{"formula": "SrRuO3", "sg": "Pnma", "case": "(001) surface plane", "xc": "ML-DFT (r2SCAN)", "surface energy [J/m2]": 1.35}
{"formula": "Ni on Ge(110)", "xc": "ML-DFT (r2SCAN)", "interface energy [J/m²]": 0.28}